Ir dissolved in Mo at 850 K | ML-r2SCAN | Gibbs energy of GB segregation -1.24 eV